{"formula": "amorphous Al2O3–HfO2–Y2O3–SiO2 (22.9 mol% Al2O3, 42.9 mol% HfO2, 20 mol% Y2O3, 14.3 mol% SiO2)", "xc": "ML-r2SCAN+rVV10", "remark": "a learned potential made the glass", "formation energy [eV/atom]": -3.55}
{"formula": "amorphous Ga2O3–HfO2–ZrO2 (34.2 mol% Ga2O3, 43 mol% HfO2, 22.8 mol% ZrO2)", "xc": "ML-r2SCAN+rVV10", "remark": "a learned potential made the glass", "formation energy [eV/atom]": -2.90}
{"formula": "amorphous Se38Te37Ge19Si6", "xc": "ML-r2SCAN+rVV10", "remark": "a learned potential made the glass", "formation energy [eV/atom]": -0.10}
{"formula": "amorphous HfO2–ZrO2–GeO2–Sc2O3 (36.4 mol% HfO2, 29.9 mol% ZrO2, 26.7 mol% GeO2, 7 mol% Sc2O3)", "xc": "ML-r2SCAN+rVV10", "remark": "a learned potential made the glass", "formation energy [eV/atom]": -3.22}
{"formula": "amorphous SnO2-SiO2-HfO2 (molar ratio 48:35:17)", "xc": "ML-r2SCAN+rVV10", "remark": "a learned potential made the glass", "formation energy [eV/atom]": -2.45}
{"formula": "amorphous Hf63Si31Zr6 oxide", "xc": "ML-r2SCAN+rVV10", "remark": "a learned potential made the glass", "formation energy [eV/atom]": -3.46}
{"formula": "amorphous Se71Sb16As7S6", "xc": "ML-r2SCAN+rVV10", "remark": "a learned potential made the glass", "formation energy [eV/atom]": -0.02}
{"formula": "amorphous SiO2–B2O3–ZnO (73.8 mol% SiO2, 19 mol% B2O3, 7.1 mol% ZnO)", "xc": "ML-r2SCAN+rVV10", "remark": "a learned potential made the glass", "formation energy [eV/atom]": -2.78}
{"formula": "amorphous Al57In18Sn15Ge10 oxide", "xc": "ML-r2SCAN+rVV10", "remark": "a learned potential made the glass", "formation energy [eV/atom]": -2.53}
{"formula": "amorphous Ga2O3-ZnO-In2O3 (molar ratio 37.3:41.3:21.4)", "xc": "ML-r2SCAN+rVV10", "remark": "a learned potential made the glass", "formation energy [eV/atom]": -1.84}
{"formula": "amorphous Al2O3–BaO–B2O3–SiO2 (31.2 mol% Al2O3, 42.6 mol% BaO, 10.6 mol% B2O3, 15.6 mol% SiO2)", "xc": "ML-r2SCAN+rVV10", "remark": "a learned potential made the glass", "formation energy [eV/atom]": -3.15}
{"formula": "amorphous Si0.7B0.3ON0.56", "xc": "ML-r2SCAN+rVV10", "remark": "a learned potential made the glass", "formation energy [eV/atom]": -2.09}
{"formula": "amorphous Nb2O5–TiO2–MgO (33.3 mol% Nb2O5, 53.3 mol% TiO2, 13.3 mol% MgO)", "xc": "ML-r2SCAN+rVV10", "remark": "a learned potential made the glass", "formation energy [eV/atom]": -3.03}
{"formula": "amorphous B53H47 (density 2.296 g/cm³)", "xc": "ML-r2SCAN+rVV10", "remark": "a learned potential made the glass", "formation energy [eV/atom]": 0.15}
{"formula": "Ti60Zr31Y9 glass", "xc": "ML-r2SCAN", "remark": "a learned potential made the glass", "formation energy [eV/atom]": 0.17}
{"formula": "amorphous Ge0.82Mg0.18O1.46N0.24", "xc": "ML-r2SCAN+rVV10", "remark": "a learned potential made the glass", "formation energy [eV/atom]": -1.69}
{"formula": "amorphous B71Al29", "xc": "ML-r2SCAN", "remark": "a learned potential made the glass", "formation energy [eV/atom]": -0.01}
{"formula": "amorphous CaO–TiO2–MgO (55 mol% CaO, 38 mol% TiO2, 7 mol% MgO)", "xc": "ML-r2SCAN+rVV10", "remark": "a learned potential made the glass", "formation energy [eV/atom]": -3.29}
{"formula": "amorphous In2O3-ZnO-Ga2O3 (molar ratio 45.5:50.7:3.7)", "xc": "ML-r2SCAN+rVV10", "remark": "a learned potential made the glass", "formation energy [eV/atom]": -1.71}
{"formula": "amorphous Fe76Co16Y8", "xc": "ML-r2SCAN", "remark": "a learned potential made the glass", "formation energy [eV/atom]": 0.08}
{"formula": "amorphous TiO2–HfO2–Ta2O5–Nb2O5 (51.2 mol% TiO2, 29.8 mol% HfO2, 13.1 mol% Ta2O5, 6 mol% Nb2O5)", "xc": "ML-r2SCAN+rVV10", "remark": "a learned potential made the glass", "formation energy [eV/atom]": -3.28}
{"formula": "amorphous CaO-P2O5-Li2O (molar ratio 90.1:7.1:2.7)", "xc": "ML-r2SCAN+rVV10", "remark": "a learned potential made the glass", "formation energy [eV/atom]": -3.08}
{"formula": "amorphous Bi65Nb25Ti10 oxide", "xc": "ML-r2SCAN+rVV10", "remark": "a learned potential made the glass", "formation energy [eV/atom]": -2.03}
{"formula": "amorphous WO3–SrO–La2O3 (74.6 mol% WO3, 17.3 mol% SrO, 8.1 mol% La2O3)", "xc": "ML-r2SCAN+rVV10", "remark": "a learned potential made the glass", "formation energy [eV/atom]": -2.63}